Surrogate-model predictions

Crystal & Symmetry & Case & Functional & Result \\
\hline
wurtzite GaN & P63mc & Be on Ga's site next to interstitial Cu & ML-predicted HSE06 & complex binding energy for E$_{F}$ = E$_{v}$ + E$_{g}$/2 (positive = bound) 1.38 eV \\
theta-aluminum oxide & - & N–S complex (N$_\text{i}$–S$_\text{O}$) & ML-estimated HSE06 & complex binding energy for S$_\text{O}$[1+] + N$_\text{i}$[1+] -> (S$_\text{O}$-N$_\text{i}$)[2+] (positive = bound) 1.07 eV \\
baddeleyite-type hafnia & - & Sc–N complex (Sc$_\text{Hf}$–N$_\text{O}$) & surrogate HSE06 & complex binding energy for N$_\text{O}$[4+] + Sc$_\text{Hf}$[1−] -> (N$_\text{O}$-Sc$_\text{Hf}$)[3+] (positive = bound) 1.47 eV \\
4H-SiC & P63mc & vacancy of Si next to interstitial Mn & surrogate HSE06 & complex binding energy for V$_\text{Si}$[0] + Mn$_\text{i}$[2+] -> (V$_\text{Si}$-Mn$_\text{i}$)[2+] (positive = bound) 3.66 eV \\